Estimates, from a fitted model

Columns: ML-estimated band gap energy [electron-volts]; ML-estimated total thermal conductivity [W/(m K)]; ML-estimated Debye temperature Θ_D [K]; ML-estimated CTE [10⁻⁶/K]
Eu<sub>2</sub>TlPH<sub>6</sub>Cl<sub>6</sub> 2.7, 0.9, 200, 22.8
RbScSe<sub>1.25</sub>S<sub>0.75</sub>O<sub>6</sub> 5.2, 1.5, 310, 19.8
Mg<sub>4</sub>P<sub>2</sub>I<sub>3</sub> 2.7, 1.7, 240, 20.6
Ge2S3 2.4, 3.0, 220, 16.9
Si<sub>0.95</sub>Ge<sub>0.05</sub>C 2.8, 150, 1100, 2.5
chalcopyrite BeGeP<sub>2</sub> 1.8, 53, 550, 5.1
RbNb<sub>1.3</sub>Zr<sub>0.7</sub>BiS<sub>10</sub> 1.4, 0.80, 210, 17.7
TeCl 1.7, 1.1, 150, 31.3